Cd₅ZnO₆ (cadmium zinc oxide) (C2/m), Hᵢ
functional: an ML model of the study of a defect (r2SCAN, against HSE06's band edges)
remark: further charges may be stable
defect formation energy at mid-gap under the most favorable growth conditions: -0.45 eV

Ba₂O(GeN₂) (R3̄m), O_N, in the growth regime where the defect forms most readily
functional: ML-r2SCAN with HSE06 band edges
remark: further charges may be stable
defect formation energy E^f for a mid-gap Fermi level: 0.35 eV

Rb2O (Fm-3m), Cl on O's site
functional: an ML model of the study of a defect (r2SCAN, against HSE06's band edges)
remark: further charges may be stable
defect formation energy at mid-gap under the most favorable growth conditions: 1.05 eV

CdSb₂ (cadmium antimonide) (I4₁22), Cuᵢ
functional: an ML model of the study of a defect (r2SCAN+rVV10, against HSE06's band edges)
remark: further charges may be stable
defect formation energy at mid-gap under the most favorable growth conditions: 0.30 eV

TmNbO4 (P-1), Mg on Tm's site, in the growth that favours it most
functional: ML-r2SCAN with HSE06 band edges
remark: further charges may be stable
defect formation energy E^f for a mid-gap Fermi level: 0.67 eV

ordered Mg₀.₂Cd₀.₈S (I4̄), F_S, in the growth regime where the defect forms most readily
functional: ML-r2SCAN+rVV10 with HSE06 band edges
remark: further charges may be stable
defect formation energy E^f for a mid-gap Fermi level: 1.04 eV

Nd2MoO6 (P212121), interstitial H, in the growth that favours it most
functional: ML-r2SCAN with HSE06 band edges
remark: further charges may be stable
defect formation energy E^f for a mid-gap Fermi level: -0.22 eV

Ga₂O₃ (gallium oxide) (C2/m), Zn_Ga
functional: an ML model of the study of a defect (r2SCAN, against HSE06's band edges, with one trapped carrier's self-interaction removed)
remark: further charges may be stable
defect formation energy at mid-gap under the most favorable growth conditions: 1.42 eV

Na₂SiOS₂ (Cmc2₁), Mg_Na, in the growth regime where the defect forms most readily
functional: ML-r2SCAN with HSE06 band edges
remark: further charges may be stable
defect formation energy E^f for a mid-gap Fermi level: 0.79 eV

Nb2PS10 (P21212), O on S's site, in the growth that favours it most
functional: ML-r2SCAN+rVV10 with HSE06 band edges
remark: further charges may be stable
defect formation energy E^f for a mid-gap Fermi level: 0.72 eV

RbLa2NbO6 (C2/m), interstitial O, in the growth that favours it most
functional: ML-r2SCAN with HSE06 band edges
remark: further charges may be stable
defect formation energy E^f for a mid-gap Fermi level: 1.00 eV

LaBi₃Te₆ (lanthanum bismuth telluride) (P2₁/m), N_Te, in the growth regime where the defect forms most readily
functional: ML-r2SCAN+rVV10 with HSE06 band edges
remark: further charges may be stable
defect formation energy E^f for a mid-gap Fermi level: 2.46 eV

BaPtH₄ (barium platinum hydride) (Immm), V_Ba, in the growth regime where the defect forms most readily
functional: ML-r2SCAN with HSE06 band edges
remark: further charges may be stable
defect formation energy E^f for a mid-gap Fermi level: 3.37 eV

BaSnS₃ (barium tin sulfide) (Pnma), V_Sn, in the growth regime where the defect forms most readily
functional: ML-r2SCAN with HSE06 band edges
remark: further charges may be stable
defect formation energy E^f for a mid-gap Fermi level: 1.64 eV

LaSc(BO3)2 (P-1), Sc vacancy, in the growth that favours it most
functional: ML-r2SCAN with HSE06 band edges
remark: further charges may be stable
defect formation energy E^f for a mid-gap Fermi level: 1.02 eV

Rb₂SrP₄O₁₂ (I4̄), Hᵢ
functional: an ML model of the study of a defect (r2SCAN, against HSE06's band edges)
remark: further charges may be stable
defect formation energy at mid-gap under the most favorable growth conditions: 1.42 eV